Estimated by a model fitted to DFT

m-hafnium oxide, In_Hf-Nb_Hf associate by ML-predicted HSE06 -> binding energy E_b ((In_Hf–Nb_Hf)⁰ from In_Hf⁻ + Nb_Hf⁺, positive = bound) 0.34 eV